{"formula": "MnSc₇V₈O₃₂", "sg": "P1, #1", "xc": "ML-r2SCANh", "formation enthalpy [eV/atom]": -3.05}
{"formula": "AgTaMoS₄", "sg": "Pmma, #51", "xc": "ML-r2SCAN+rVV10", "formation enthalpy [eV/atom]": -0.93}